ML estimates for possibly hypothetical materials (not simulated directly):

We ran ML-DFT (r2SCAN) on AlAu2Nb2Pd2Rh [P-4m2, no. 115] and found that its predicted energy gap including spin-orbit interaction is 0.0 eV. When Nb2O9Sr3Zn [P-3m1, no. 164] is calculated with ML-GW (G₀W₀@r2SCAN), the predicted energy gap including spin-orbit interaction is 4.6 eV. When LiYSe2 [P1] is calculated with ML-hybrid DFT (HSE06), the predicted energy gap including spin-orbit interaction is 2.4 eV. We ran ML-DFT (r2SCAN) on Co5Ir [Amm2] and found that its predicted energy gap including spin-orbit interaction is 0.0 eV. When C6H8Be2F6N4 [C2/c, no. 15] is calculated with ML-hybrid DFT (HSE06), the predicted energy gap including spin-orbit interaction is 4.7 eV. When ScTa6In6 [P6/mmm] is calculated with ML-DFT (r2SCAN), the predicted energy gap including spin-orbit interaction is 0.0 eV. When KNaMgBr4 [Imma] is calculated with ML-hybrid DFT (HSE06), the predicted energy gap including spin-orbit interaction is 5.0 eV. We ran ML-hybrid DFT (HSE06) on La2S4Zn [Pnma, no. 62] and found that its predicted energy gap including spin-orbit interaction is 3.5 eV.